Approximate values from a learned model for possibly hypothetical materials (not first-principles results)

[ML-DD-RSH-CAM] SrAl4O7 [C2/c, #15], Li_Sr (remark: further charges may be stable): (-/0) acceptor level above the valence band = 2.43 eV
[ML-hybrid DFT (HSE06)] CdAs2O6 [P-31m, #162], V_As (remark: further charges may be stable): (-/0) acceptor level above the valence band = 2.41 eV
[ML-r2SCAN+rVV10 with HSE06 band edges] CdZn4Te4Se [Imm2, #44], Ni_Cd (remark: further charges may be stable): (-/0) acceptor level above the valence band = 1.19 eV
[ML-r2SCAN with HSE06 band edges] Na7TaO6 [R3, #146], O_i (remark: further charges may be stable): (-/0) acceptor level above the valence band = 2.43 eV
[ML-r2SCAN with HSE06 band edges] Ga2AlAsSe3 [Pm, #6], Ga_As (remark: further charges may be stable): (-/0) acceptor level above the valence band = 0.77 eV
[ML-hybrid DFT (HSE06)] Sr2SnO4 [I4/mmm, #139], Mn_Sn (remark: further charges may be stable): (-/0) acceptor level above the valence band = 2.48 eV
[ML-r2SCAN+rVV10 with HSE06 band edges] CsTlSnSe2 [C2/m], Tl vacancy (remark: further charges may be stable): (-/0) acceptor level above the valence band = 0.14 eV
[ML-hybrid DFT (HSE06)] C4H6N4O3S2 [P-1, #2], H_S (remark: further charges may be stable): (-/0) acceptor level above the valence band = 1.95 eV
[ML-hybrid DFT (HSE06)] Fe2TeO6 [P321], Se on Te's site (remark: further charges may be stable): (-/0) acceptor level above the valence band = 2.37 eV
[ML-r2SCAN with HSE06 band edges] Gd3Sb5O12 [I-43m, #217], Sb_i (remark: further charges may be stable): (-/0) acceptor level above the valence band = 2.62 eV
[ML-r2SCAN with HSE06 band edges] RhMgPO5 [P2_1/c, #14], H_i (remark: further charges may be stable): (-/0) acceptor level above the valence band = 3.06 eV
[ML-DD-RSH-CAM] RhHg2GaS4 [I-4, #82], Rh_Hg (remark: further charges may be stable): (-/0) acceptor level above the valence band = 1.33 eV
[ML-r2SCAN with HSE06 band edges] GdIr3O6 [C2/m], interstitial H (remark: further charges may be stable): (-/0) acceptor level above the valence band = 1.92 eV
[ML-r2SCAN with HSE06 band edges] RbCu2VTe4 [Ama2, #40], v_Rb (remark: further charges may be stable): (-/0) acceptor level above the valence band = 0.06 eV
[ML-DD-RSH-CAM] sulvanite-type Cu3TaTe4, Ta_Cu (remark: further charges may be stable): (-/0) acceptor level above the valence band = 1.57 eV
[ML-r2SCAN with HSE06 band edges] Y2TeSe2 [Immm], Se vacancy (remark: further charges may be stable): (-/0) acceptor level above the valence band = 2.22 eV